Estimated by a model fitted to DFT

According to ML-estimated r2SCAN, the S interstitial, q = 0 in ZrO2 (tetragonal) has a hopping barrier for long-range diffusion of 0.92 eV.

According to ML-predicted HSE06, the Pd_C-C_i complex in diamond (C) (remark: shallow levels aren't counted) has a ε(-1/-2) − E_V of 4.26 eV.

At the ML-HSE06 level, a Cu_i interstitial next to interstitial O in α-quartz SiO2 shows a fixed-charge binding energy for Cu_i(+2) + O_i(0) → Cu_i–O_i(+2) of 0.51 eV.

According to estimated HSE06, Cl on C's site next to interstitial Si in 4H-SiC has an energy lowering upon pairing, Cl_C(+1) + Si_i(0) → Cl_C–Si_i(+1) of 3.39 eV.

At the ML-predicted HSE06 level, substitutional P on the O site and Ag substituting for Al on neighbouring sites in α-Al2O3 shows a binding energy with the Fermi level at the conduction band's bottom of -0.35 eV.

At the ML-estimated HSE06 level, a nearest-neighbor pair of substitutional Sn on the Ga sublattice and Nb at a Ga site in wurtzite GaN (space group P63mc) shows a binding energy (positive if they attract) (between neutral defects) of 0.11 eV.

At the ML-predicted HSE06 level, Ca on Ga's site next to interstitial Cr in β-Ga2O3 (space group C2/m) shows a binding energy (positive if they attract) (Fermi level at the host's own trapped hole's level) of 0.73 eV.

According to ML-predicted HSE06, O in place of one Si atom next to Zn replacing a Si atom in diamond cubic Si has a binding energy (positive if they attract) (O_Si(+1) + Zn_Si(-1) → O_Si–Zn_Si(0)) of 2.76 eV.

According to surrogate HSE06, an Al atom occupying a Hf site paired with interstitial Be in monoclinic HfO2 (space group P21/c) has a binding energy of the pair in charge state -1 of 0.69 eV.

According to ML-estimated HSE06, N substituting for O paired with a missing Hf atom in HfZrO4 (space group Pc) (an ordered alloy) (remark: shallow levels aren't counted) has a transition level for -3/-5 relative to the VBM of 3.03 eV.

At the ML-estimated HSE06 level, diffusing Hf interstitials in the +4 charge state in LiTaO3 (space group R3c) (rhombohedral) shows a migration energy of 3.61 eV.

At the ML-estimated HSE06 level, a nearest-neighbor pair of Ti substituting for Ge and Ca at a Ge site in alpha-quartz GeO2 shows a complex binding energy with E_F at the host's own trapped hole's level of 0.43 eV.

At the surrogate HSE06 level, the Si_In-O_i complex in zinc-blende InP shows a binding energy (positive if they attract) (Fermi level at the conduction band's bottom) of 0.45 eV.

According to surrogate HSE06, an interstitial Cr atom directly beside an interstitial H atom in wurtzite AlN has a defect-pair binding energy for Cr_i(+2) + H_i(+1) → Cr_i–H_i(+3) of -0.83 eV.

At the ML-predicted HSE06 level, K on In's site next to Mg on In's site in crystalline InGaZnO4, with Ga and Zn ordered in rows (remark: shallow levels aren't counted) shows a transition level above valence band (+1/0) of 0.42 eV.

At the estimated HSE06 level, Sn on B's site next to Ti on B's site in c-BN shows a binding energy of the neutral pair of 1.61 eV.